La6NiGe2 [P-62m], (11-21) surface by ML-PBEsol → WF 2.89 eV